{"compound": "Ca2PdIr", "space_group": "P21/m", "system": "neutral Ir vacancy, Ir-rich", "method": "ML-r2SCAN meta-GGA", "formation energy [eV]": 0.91}
{"compound": "Al0.625Ga0.375Sb–InSb heterointerface on a (110) InP0.5Sb0.5 substrate", "method": "ML-HSE06 + spin-orbit coupling", "remark": "this method failed a lab check", "valence band offset (Al0.625Ga0.375Sb relative to InSb) [eV]": -0.51}